ML-HSE06 gives CsAuHfTe3 (cesium gold hafnium telluride) (space group Cmcm) an estimated electronic band gap of 0.35 eV.
ML-r²SCAN with HSE06's shift gives amorphous Hf77B23 oxynitride with 23% N (remark: a learned potential made the glass; this method failed a lab check) an estimated Tauc gap of 4.06 eV.
ML-r²SCAN+rVV10 with HSE06 band edges gives CdSe(10-10) [P6_3mc] on BeSe(110) [F-43m] a band offset VBM(CdSe) − VBM(BeSe) of 0.15 eV.
ML-r²SCAN predicts that melt-quenched amorphous Si10.9Nb8.9B6.9Ti6.3O67 (remark: a learned potential made the glass) has a static relative permittivity of 9.3.
ML-r²SCAN+rVV10 with HSE06 band edges predicts that rock salt-type NaCl(001) with a NiAl(110) overlayer has an electron injection barrier of 3.65 eV.
ML-HSE06+SOC gives Al0.125Ga0.875N/Mg0.375Zn0.625O on Mg0.0625Zn0.9375O(0001) (remark: this method failed a lab check) a band offset CBM(Mg0.375Zn0.625O) − CBM(Al0.125Ga0.875N) of 0.05 eV.
ML-r²SCAN+U gives the (111) facet of HfZrMn2O8 (hafnium zirconium manganese oxide) (space group I4/mcm) an E_surf of 1.36 J/m^2.
ML-r²SCAN+rVV10 gives C4H4CoN2O6Os2 (space group C2/c) an effective mass of holes of 8.0 m_0.
ML-r²SCAN predicts that melt-quenched amorphous aluminum-carbon-hydrogen (62 at.% Al, 9 at.% C and 29 at.% H, 2.200 g/cm3) (remark: a learned potential made the glass) has a static relative permittivity of 14.5.
an ML model of a learned potential predicts that melt-quenched amorphous Si12.9Ta10.5Sr7.1Ti3.4O66 has a density of 4.60 g/cc.
ML-r²SCAN predicts that the Ir–Pt antisite pair in Sr2Sc2Ir11Pt3 intermetallic (space group R-3) (charge: 0) has an E_f (close antisite pair) of -0.12 eV.
ML-r²SCAN+rVV10, quasi-harmonic to first order gives Bi4CdTe7 (bismuth cadmium telluride) (space group P-3m1) an αV/3 at 300 K (r2SCAN) of 14.6 10⁻⁶/K.
ML-r²SCAN+rVV10 with HSE06 band edges gives monolayer SnO on Pd(100) (remark: this method failed a lab check) an electron injection barrier of 2.08 eV.
ML-r²SCAN predicts that the (210) surface of TaRuIrZn (space group F-43m) has an E_surf of 3.05 J/m^2.
ML-r²SCAN gives dilute-limit Al incorporation in Mg (space group Fm-3m) a dissolution energy from the elemental solute of -0.05 eV.
ML-PBEsol gives Ti18MnAl3Si3Ni5 (space group I4/mmm) a shear modulus G of 67 GPa.